Machine-learning estimates, not calculations

ML-estimated r²SCAN+rVV10 run on tetragonal MnF₂(100)/orthorhombic Ag₂GeO₃(011) finished: interface separation energy = 0.7 J/m^2
ML-estimated r²SCAN+rVV10 run on tetragonal HfH₂(101)/hcp Os(0001) finished: interface separation energy = 3.9 J/m^2
ML-estimated r²SCAN+rVV10 run on bcc Li(100)/tetragonal Ti₅Si₄(001) finished: interface separation energy = 2 J/m^2
ML-estimated r²SCAN+rVV10 run on Fm-3m Ca(111) on Fdd2 Y3Ge5(010) finished: interface separation energy = 1.6 J/m^2
ML-estimated r²SCAN+rVV10 run on orthorhombic PtGe₂(010)/tetragonal PdHg(110) finished: interface separation energy = 1.9 J/m^2
ML-estimated r²SCAN+rVV10 run on tetragonal Cr₅B₃(101)/bcc Nb(110) finished: interface separation energy = 5.5 J/m^2
ML-estimated r²SCAN+rVV10 run on La(111) on Li3PO4(110) (lithiophosphate structure) (remark: this method failed a lab check: a work of adhesion's change between two substrates) finished: work of interfacial separation per unit area = 0.7 J/m^2
ML-estimated r²SCAN+rVV10 run on tetragonal NbP(103)/MoSi2-type TaNi₂(112) finished: interface separation energy = 3.9 J/m^2
ML-estimated r²SCAN+rVV10 run on C15 YPt₂(110)/rhombohedral RbLaSe₂(112̄0) (remark: this method failed a lab check: work of separation) finished: interface separation energy = 1.1 J/m^2
ML-estimated r²SCAN+rVV10 run on hexagonal NbSe₂(0001)/monoclinic Ni₃Sn₄(001) finished: interface separation energy = 1.2 J/m^2
ML-estimated r²SCAN+rVV10 run on P63/mmc Ti(0001) on Pnnm FeAs2(001) (remark: this method failed a lab check: work of separation) finished: interface separation energy = 4.6 J/m^2
ML-estimated r²SCAN+rVV10 run on I-42d CdGeAs2(101) on Pnnm RuSb2(010) finished: interface separation energy = 1 J/m^2